Estimated by a model fitted to DFT

ML-predicted r2SCAN+rVV10 gives YPt₂(100) on WO₃(001) (remark: this method failed a lab check: work of separation) a work of separation of 2.89 J/m².